Approximate values from a learned model for materials that may not exist.

According to ML-HSE06+SOC, the interface of MgTe with Zn0.4375Cd0.0625Mg0.5Te, strained to CdTe (001) (remark: this method failed a lab check) has a band offset VBM(MgTe) − VBM(Zn0.4375Cd0.0625Mg0.5Te) of -0.46 eV.
At the ML-HSE06+SOC level, the interface of Zn0.625Mg0.375S0.875Se0.125 with Hg0.0625Mg0.9375S, strained to Zn0.25Mg0.75S (001) (remark: this method failed a lab check) shows a band offset VBM(Zn0.625Mg0.375S0.875Se0.125) − VBM(Hg0.0625Mg0.9375S) of 0.53 eV.
According to ML-HSE06+SOC, the interface of In0.125Ga0.875As with In0.875Al0.125P, strained to In0.375Al0.625P (001) (remark: this method failed a lab check) has a band offset VBM(In0.125Ga0.875As) − VBM(In0.875Al0.125P) of 0.46 eV.
According to ML-HSE06+SOC, the interface of In0.25Al0.3125Ga0.4375N with In0.125Al0.875N, strained to GaN (0001) (remark: this method failed a lab check) has a band offset VBM(In0.25Al0.3125Ga0.4375N) − VBM(In0.125Al0.875N) of 0.47 eV.
At the ML-HSE06+SOC level, the interface of In0.875Al0.125As with Si, strained to InP (001) (remark: this method failed a lab check) shows a band offset VBM(In0.875Al0.125As) − VBM(Si) of 0.01 eV.
At the ML-HSE06+SOC level, the interface of In0.0625Ga0.9375As with In0.25Ga0.75P, strained to In0.125Al0.875As (001) (remark: this method failed a lab check) shows a band offset VBM(In0.0625Ga0.9375As) − VBM(In0.25Ga0.75P) of 0.33 eV.
According to ML-HSE06+SOC, the interface of In0.6875Al0.25Ga0.0625As with InAs0.0625P0.9375, strained to GaSb (001) (remark: this method failed a lab check) has a band offset VBM(In0.6875Al0.25Ga0.0625As) − VBM(InAs0.0625P0.9375) of 0.18 eV.
At the ML-HSE06+SOC level, the interface of In0.875Ga0.125As0.5Sb0.5 with In0.625Al0.375As, strained to In0.1875Al0.8125Sb (001) (remark: this method failed a lab check) shows a band offset VBM(In0.875Ga0.125As0.5Sb0.5) − VBM(In0.625Al0.375As) of 0.31 eV.
According to ML-HSE06+SOC, the interface of Si0.40625Ge0.59375 with Si0.96875Ge0.03125, strained to Si0.5Ge0.5 (110) (remark: this method failed a lab check) has a band offset VBM(Si0.40625Ge0.59375) − VBM(Si0.96875Ge0.03125) of 0.37 eV.
At the ML-HSE06+SOC level, the interface of In0.3125Al0.6875P with AlAs, strained to In0.5625Al0.4375P (001) (remark: this method failed a lab check) shows a band offset VBM(In0.3125Al0.6875P) − VBM(AlAs) of -0.22 eV.
According to ML-HSE06+SOC, the interface of In0.125Al0.875As with In0.375Al0.0625Ga0.5625As0.125P0.875, strained to InP (001) (remark: this method failed a lab check) has a band offset VBM(In0.125Al0.875As) − VBM(In0.375Al0.0625Ga0.5625As0.125P0.875) of -0.16 eV.
According to ML-HSE06+SOC, the interface of InSb with In0.5Al0.25Ga0.25Sb, strained to GaSb (001) (remark: this method failed a lab check) has a band offset VBM(InSb) − VBM(In0.5Al0.25Ga0.25Sb) of 0.26 eV.
At the ML-HSE06+SOC level, the interface of In0.3125Ga0.6875As0.5P0.5 with In0.4375Al0.5625As0.625P0.375, strained to InP (110) (remark: this method failed a lab check) shows a band offset VBM(In0.3125Ga0.6875As0.5P0.5) − VBM(In0.4375Al0.5625As0.625P0.375) of 0.30 eV.
At the ML-HSE06+SOC level, GaAs0.6875P0.1875Sb0.125/ZnS0.5Se0.125Te0.375 on In0.25Ga0.75As(110) (remark: this method failed a lab check) shows a band offset VBM(GaAs0.6875P0.1875Sb0.125) − VBM(ZnS0.5Se0.125Te0.375) of 0.70 eV.
At the ML-HSE06+SOC level, In0.5625Ga0.4375As/In0.4375Al0.5Ga0.0625As on CdSe(001) (remark: this method failed a lab check) shows a band offset VBM(In0.5625Ga0.4375As) − VBM(In0.4375Al0.5Ga0.0625As) of 0.23 eV.
At the ML-HSE06+SOC level, In0.625Ga0.375As/In0.5Ga0.5As0.625Sb0.375 on In0.625Al0.375As(001) (remark: this method failed a lab check) shows a band offset VBM(In0.625Ga0.375As) − VBM(In0.5Ga0.5As0.625Sb0.375) of -0.41 eV.
At the ML-HSE06+SOC level, the interface of Si0.1875Ge0.8125 with Si0.46875Ge0.53125, strained to Ge (001) (remark: this method failed a lab check) shows a band offset VBM(Si0.1875Ge0.8125) − VBM(Si0.46875Ge0.53125) of 0.15 eV.
According to ML-HSE06+SOC, the interface of CdSe with Hg0.6875Zn0.3125S0.375Te0.625, strained to InP (110) (remark: this method failed a lab check) has a band offset VBM(CdSe) − VBM(Hg0.6875Zn0.3125S0.375Te0.625) of -0.83 eV.
At the ML-HSE06+SOC level, AlAs0.6875P0.3125/GaAs0.5P0.5 on In0.625Al0.375P(001) (remark: this method failed a lab check) shows a band offset VBM(AlAs0.6875P0.3125) − VBM(GaAs0.5P0.5) of -0.53 eV.
According to ML-HSE06+SOC, the interface of In0.5625Ga0.4375As0.125P0.875 with Al0.0625Ga0.9375As, strained to GaAs0.8125P0.1875 (001) (remark: this method failed a lab check) has a band offset VBM(In0.5625Ga0.4375As0.125P0.875) − VBM(Al0.0625Ga0.9375As) of -0.31 eV.
According to ML-HSE06+SOC, the interface of In0.25Ga0.75As0.25P0.75 with Al0.9375Ga0.0625As0.0625P0.9375, strained to GaAs (110) (remark: this method failed a lab check) has a band offset VBM(In0.25Ga0.75As0.25P0.75) − VBM(Al0.9375Ga0.0625As0.0625P0.9375) of 0.54 eV.
According to ML-HSE06+SOC, GaAs/Al0.4375Ga0.5625As on In0.4375Ga0.5625P(001) (remark: this method failed a lab check) has a band offset VBM(GaAs) − VBM(Al0.4375Ga0.5625As) of 0.26 eV.
At the ML-HSE06+SOC level, the interface of In0.0625Ga0.9375As with Al0.875Ga0.125As0.8125P0.1875, strained to GaAs (110) (remark: this method failed a lab check) shows a band offset VBM(In0.0625Ga0.9375As) − VBM(Al0.875Ga0.125As0.8125P0.1875) of 0.61 eV.
At the ML-HSE06+SOC level, In0.5625Al0.0625Ga0.375P/In0.75Ga0.25P on GaSb(001) (remark: this method failed a lab check) shows a band offset VBM(In0.5625Al0.0625Ga0.375P) − VBM(In0.75Ga0.25P) of 0.04 eV.
At the ML-HSE06+SOC level, the interface of Al0.125Ga0.875As with In0.25Al0.6875Ga0.0625As0.875P0.125, strained to GaAs (001) (remark: this method failed a lab check) shows a band offset VBM(Al0.125Ga0.875As) − VBM(In0.25Al0.6875Ga0.0625As0.875P0.125) of 0.28 eV.
At the ML-HSE06+SOC level, In0.8125Ga0.1875As/In0.4375Al0.1875Ga0.375As0.4375Sb0.5625 on GaSb(001) (remark: this method failed a lab check) shows a band offset VBM(In0.8125Ga0.1875As) − VBM(In0.4375Al0.1875Ga0.375As0.4375Sb0.5625) of -0.24 eV.
According to ML-HSE06+SOC, Zn0.125Cd0.1875Mg0.6875S/MgS0.625Se0.375 on GaAs(001) (remark: this method failed a lab check) has a band offset VBM(Zn0.125Cd0.1875Mg0.6875S) − VBM(MgS0.625Se0.375) of -0.17 eV.
According to ML-HSE06+SOC, the interface of ZnS0.25Se0.25Te0.5 with Hg0.3125Zn0.6875S0.875Te0.125, strained to Zn0.125Cd0.875S (001) (remark: this method failed a lab check) has a band offset VBM(ZnS0.25Se0.25Te0.5) − VBM(Hg0.3125Zn0.6875S0.875Te0.125) of 0.39 eV.
According to ML-HSE06+SOC, the interface of In0.1875Ga0.8125As0.125Sb0.875 with In0.25Ga0.75Sb, strained to GaSb (001) (remark: this method failed a lab check) has a band offset VBM(In0.1875Ga0.8125As0.125Sb0.875) − VBM(In0.25Ga0.75Sb) of -0.11 eV.
According to ML-HSE06+SOC, the interface of Al0.3125Ga0.6875As0.9375Sb0.0625 with GaAs0.25Sb0.75, strained to GaAs (001) (remark: this method failed a lab check) has a band offset VBM(Al0.3125Ga0.6875As0.9375Sb0.0625) − VBM(GaAs0.25Sb0.75) of -0.98 eV.
At the ML-HSE06+SOC level, the interface of CdTe with MgSe0.4375Te0.5625, strained to MgTe (001) (remark: this method failed a lab check) shows a band offset VBM(CdTe) − VBM(MgSe0.4375Te0.5625) of 0.79 eV.
According to ML-HSE06+SOC, the interface of Ge with Al0.375Ga0.625As, strained to In0.75Al0.25As (001) (remark: this method failed a lab check) has a band offset VBM(Ge) − VBM(Al0.375Ga0.625As) of 0.68 eV.